Rough figures, taken from calculations and perturbed at random

crystal & system & method & migration barrier (in all three dimensions) [eV] \\
\hline
SiC & vacancy-assisted P on Si sites (with V_Si) with charge 0, 3C, unpaired electrons: 1 & approximate HSE06 & 5.35 \\